Surrogate-model predictions

1. film of BaAg5(11-21) on NbSb2(20-1): ML-r2SCAN+rVV10 work of separation (WoS) 1.54 J m⁻²
2. Ag(111) on top of Sc-ended aluminium diboride-structured ScB2(0001): ML-r2SCAN+rVV10 (remark: this method has passed no lab check, and failed one on pairs that react) interfacial cleavage energy 2.75 J m⁻²
3. film of ScSb(100) on PtAl(110): ML-r2SCAN+rVV10 work of separation (WoS) 1.9 J m⁻²
4. film of Ba2NF(01-12) on Nd2O3(0001): ML-r2SCAN+rVV10 work of separation (WoS) 0.4 J m⁻²
5. Cd(0001) on top of rhombohedral perovskite-structured LaAlO3(10−14): ML-r2SCAN+rVV10 (remark: this method failed a lab check: a work of adhesion's change between two substrates) interfacial cleavage energy 0.6 J m⁻²
6. film of AlB2-type YSi2(10-11) on Mg(0001): ML-r2SCAN+rVV10 work of separation (WoS) 1.45 J m⁻²
7. film of Co2Al9(011) on NdZn(110): ML-r2SCAN+rVV10 work of separation (WoS) 2.37 J m⁻²
8. Pm-3m ScPt3(110) on P63/mmc Pr(0001): ML-r2SCAN+rVV10 work of separation (WoS) 3.94 J m⁻²
9. film of CaS(100) on RbYS2(10-11): ML-r2SCAN+rVV10 work of separation (WoS) 0.32 J m⁻²
10. film of SrNbO3(101) on hexagonal NbN(10-10): ML-r2SCAN+rVV10 work of separation (WoS) 2.48 J m⁻²
11. Fm-3m Mg2Si(111) on Cmc21 Sr2Nb2O7(010): ML-r2SCAN+rVV10 work of separation (WoS) 1.02 J m⁻²
12. Pm-3m K3OI(110) on Fm-3m SnTe(100): ML-r2SCAN+rVV10 work of separation (WoS) 0.28 J m⁻²
13. film of In(101) on Ni3N(0001): ML-r2SCAN+rVV10 work of separation (WoS) 2.99 J m⁻²
14. F-43m NiMnSb(111) on R-3 Mo3Te4(01-12): ML-r2SCAN+rVV10 work of separation (WoS) 1.49 J m⁻²
15. film of TiTc(110) on CaCd2P2(10-11): ML-r2SCAN+rVV10 (remark: this method failed a lab check: work of separation) work of separation (WoS) 2.64 J m⁻²
16. film of Ti2GaN(0001) on TiW(110) [bcc (110)]: ML-r2SCAN+rVV10 work of separation (WoS) 4.83 J m⁻²
17. film of NbIr3(110) on KMgH3(100): ML-r2SCAN+rVV10 (remark: this method failed a lab check: work of separation) work of separation (WoS) 1.12 J m⁻²
18. Zn(0001) on top of Sr-ended orthorhombic perovskite-structured SrZrO3(101): ML-r2SCAN+rVV10 (remark: this method failed a lab check: a work of adhesion's change between two substrates) interfacial cleavage energy 0.89 J m⁻²
19. film of Yb(110) on Sr2GeSe4(010): ML-r2SCAN+rVV10 (remark: this method failed a lab check: work of separation) work of separation (WoS) 2.06 J m⁻²
20. film of Bi2Ru2O7(110) on β-W(110): ML-r2SCAN+rVV10 work of separation (WoS) 5 J m⁻²
21. film of YbSi2(11-20) on Nb3B4(001): ML-r2SCAN+rVV10 work of separation (WoS) 3.2 J m⁻²
22. film of CrO2(110) on TiAl(001): ML-r2SCAN+rVV10 work of separation (WoS) 5.37 J m⁻²
23. P63/mmc Hf(10-10) on Fm-3m PrN(100): ML-r2SCAN+rVV10 (remark: this method failed a lab check: work of separation) work of separation (WoS) 2.43 J m⁻²
24. C2/m NbSb2(20-1) on Imm2 Cu2SnTe3(010): ML-r2SCAN+rVV10 work of separation (WoS) 0.58 J m⁻²
25. film of TmOI(001) on Ag2O(100): ML-r2SCAN+rVV10 work of separation (WoS) 0.53 J m⁻²
26. film of In(101) on LaPd3(111): ML-r2SCAN+rVV10 work of separation (WoS) 2.11 J m⁻²
27. film of BaI2(101) on tetragonal HfO2(100): ML-r2SCAN+rVV10 work of separation (WoS) 0.74 J m⁻²
28. Nb(110) on ScN(001) (rock salt structure): ML-r2SCAN+rVV10 (remark: this method failed its lab check) interfacial cleavage energy 2.14 J m⁻²
29. film of WN(10-10) on TaN(10-10) (P-6m2): ML-r2SCAN+rVV10 work of separation (WoS) 3.25 J m⁻²
30. film of Ni3Sn4(001) on Mo2B(001): ML-r2SCAN+rVV10 work of separation (WoS) 3.86 J m⁻²
31. film of Ni3P(100) on Nb3B2(110): ML-r2SCAN+rVV10 work of separation (WoS) 4.67 J m⁻²
32. Sr(001) on top of rock salt-structured ScN(001): ML-r2SCAN+rVV10 (remark: this method failed its lab check) interfacial cleavage energy 0.76 J m⁻²